Surrogate-model predictions

compound	symmetry	case	theory	pair binding energy at total charge -1 [eV]
monoclinic HfO2	P21/c	nearest-neighbor pair of an extra, interstitial fluorine atom and niobium replacing a hafnium atom	ML-predicted HSE06	0.14